Surrogate-model predictions (not calculations).

At the ML-r2SCAN+rVV10 level, Ca(001) on top of Ta$_2$B(101) (remark: this method failed a lab check) shows a Young contact angle θ$_Y$ of 0 deg.

At the ML-r2SCAN+rVV10 level, Ru(0001) on top of B-terminated MgB$_2$(0001) (remark: this method failed a lab check) shows a Young contact angle θ$_Y$ of 45 deg.

According to ML-r2SCAN+rVV10, AgMg(110) on top of MgGa$_2$O$_4$(001) (remark: this method failed a lab check) has a Young contact angle θ$_Y$ of 95 deg.

At the ML-r2SCAN+rVV10 level, K(110) on B-ended NbB2(0001) (aluminium diboride structure) (remark: this method failed a lab check) shows a Young contact angle θ$_Y$ of 0 deg.

At the ML-r2SCAN+rVV10 level, La(111) on top of OsO$_2$(101) (remark: this method failed a lab check) shows a Young contact angle θ$_Y$ of 0 deg.

According to ML-r2SCAN+rVV10, Cu$_3$Au(111) on top of MoO$_2$(010) (remark: this method failed a lab check) has a Young contact angle θ$_Y$ of 116 deg.

At the ML-r2SCAN+rVV10 level, RuAl(110) on TaSi2(11−21) (C40 structure) (remark: this method failed a lab check) shows a Young contact angle θ$_Y$ of 57 deg.

At the ML-r2SCAN+rVV10 level, Cu$_3$Au(111) on top of BaO(001) (remark: this method failed a lab check) shows a Young contact angle θ$_Y$ of 119 deg.